Crystal  Method  Contact potential V$_c$ [eV]
fcc Cu(111)/L10 NbIr(101) interface  ML-r2SCAN+rVV10  0.5